monoclinic Ca₂Au₃Cl₂ (C2/m) was studied in ML-r2SCAN meta-GGA, where its reflectance (450 nm) equals 33.0 %.
tetragonal YRuLiC₂ (I4̄m2) was studied in ML-r2SCAN meta-GGA, where its reflectance (450 nm) equals 40.9 %.
Within ML-r2SCAN+rVV10, orthorhombic CuAuNa₂Se₄ (Fmm2) is found to have a reflectance (450 nm) of 24.9 %.
cubic BaAu₄P₁₂ (Im3̄) was studied in ML-r2SCAN meta-GGA, where its reflectance (450 nm) equals 44.0 %.